Neither calculated nor measured, every value below is a machine-learned model's estimate of what the named method would find. Some random noise has been added.

Entry for one La atom in place of a host Ge atom next to the B_Si substitutional defect in SiGe, ordered as zinc blende (the real alloy is random): ML-HSE06 neutral-pair binding energy (positive when the pair is more stable than its separate neutral parts) = about 1.2 eV.
If you need the neutral-state binding energy for substitutional Cd on the Ge site in the first coordination shell of one Ru atom in place of a host Si atom in SiGe, ordered as zinc blende (the real alloy is random), ML-HSE06 gives 0.4 eV.
Note on Au at an interstitial site as a nearest neighbour of the Ag interstitial in germanium: neutral-pair binding energy (positive when the pair is more stable than its separate neutral parts) with ML-HSE06 is about 1.20 eV.
Checked the ML-HSE06 pair binding energy (energy of the isolated neutral defects minus that of the neutral pair) for a complex of the Zn-on-Ge substitution and H substituting for Ge at nearest-neighbour separation in SiGe, ordered as zinc blende (the real alloy is random) and got 0.8 eV.
Going by ML-HSE06, the stepwise interstitial binding energy for an extra Cu atom between lattice sites held at the Sn4V cluster in Ge (remark: all defects neutral) should be 1.6 eV.
Entry for Si containing one Mo atom in an interstitial position and Br at a site normally held by Si as nearest neighbours (remark: all defects neutral): ML-HSE06 defect-defect binding energy = about 1.67 eV.
